README: all listed values are machine-learned estimates of what the stated method would give and should not be cited as calculations or measurements. Some random noise has been added.

With exchange and correlation described by ML-estimated HSE06, the pairing energy (isolated neutral defects minus neutral pair, positive if bound) for Fe at a site normally held by Hf paired with one In atom in place of a host Hf atom at nearest-neighbour distance in polar orthorhombic HfO2 is 0.6 eV.
Q: What is the ML-estimated HSE06 binding energy (drop in energy from two distant neutral defects to one neutral pair) for a pair of adjacent defects in ZrSiO4 (I41/amd) comprising the V_Zr defect and Au occupying one Si site? A: 2.9 eV.
Going by ML-estimated HSE06, the complex binding energy (sum of the two neutral formation energies minus that of the neutral pair) for the Nb-on-Cd substitution in the first coordination shell of a vacancy left by a missing Cd atom in CdTe (F-43m) should be 1.82 eV.
The entry for interstitial Zn and a single La atom replacing Al on neighbouring sites in Al2O3 (C2/m) records the ML-estimated HSE06 binding energy (energy released when two neutral defects form a neutral pair) as about 0.6 eV.
Next is La2O3 (P-3m1) containing Li occupying one La site and interstitial vanadium as nearest neighbours, where ML-estimated HSE06 puts the binding energy (drop in energy from two distant neutral defects to one neutral pair) at 6.2 eV.
Note that the ML-estimated HSE06 binding energy for the 1NN complex of a single Cl atom replacing O with an extra Pt atom between lattice sites in MgO (remark: all defects neutral) is 0.9 eV.
ML-estimated HSE06 pair binding energy (energy of the isolated neutral defects minus that of the neutral pair) for the first-neighbour pair formed by a vacant Cu site and substitutional In on the Cu site in Cu2O (Pn-3m): 1.9 eV.
For the binding energy (separated minus paired, all defects neutral) of a defect pair in LaAlO3 (R-3c) with a single Mg atom replacing La next to Se occupying one O site, ML-estimated HSE06 yields 2.4 eV.
Going by ML-estimated HSE06, the binding energy (energy released when two neutral defects form a neutral pair) for a pair of adjacent defects in cubic BN comprising Cl occupying one N site and Fe substituting for B should be 1.15 eV.
Note on the nearest-neighbour configuration of a single Sb atom replacing O and a single Ni interstitial in BeO: defect-pair binding energy (all species neutral, positive for attraction) with ML-estimated HSE06 is 6.18 eV.
If you need the pair stabilization energy (energy saved by combining two neutral defects into a neutral complex) for the F-on-As substitution and an interstitial W atom side by side in BAs (F-43m), ML-estimated HSE06 gives 2.3 eV.
For a defect pair in zinc-blende ZnSe with O on the Se sublattice next to Ba substituting for Zn, the binding energy (drop in energy from two distant neutral defects to one neutral pair) at the ML-estimated HSE06 level of theory is about 1.7 eV.
